Machine-learning estimates, not calculations

We ran estimated r2SCAN+rVV10 on MgI₂(011̄1) with a FeSi(110) overlayer and found that its work of separation is 0.5 J/m².

We ran estimated r2SCAN+rVV10 on LaNbO₄(010) with a V₃Si(111) overlayer (remark: this method failed a lab check: work of separation) and found that its work of separation is 1.7 J/m².

When SiO₂(001) (I4̄2d) with a TiGa₃(101) overlayer is calculated with estimated r2SCAN+rVV10 (remark: this method failed a lab check: work of separation), the work of separation is 2 J/m².

We ran estimated r2SCAN+rVV10 on KF(100) with a Sc₃InN(110) overlayer (remark: this method failed a lab check: work of separation) and found that its work of separation is 0.8 J/m².

When YN(100) with a MgPd(110) overlayer is calculated with estimated r2SCAN+rVV10 (remark: this method failed a lab check: work of separation), the work of separation is 1.1 J/m².

When Ba₂Nb₅O₉(001) with a Hf(0001) overlayer is calculated with estimated r2SCAN+rVV10, the work of separation is 2.5 J/m².

We ran estimated r2SCAN+rVV10 on NdOCl(001) with a cubic CdS(100) overlayer and found that its work of separation is 0.5 J/m².

When As₂Te₃(001) with a ScGe(010) overlayer is calculated with estimated r2SCAN+rVV10 (remark: this method failed a lab check: work of separation), the work of separation is 1.5 J/m².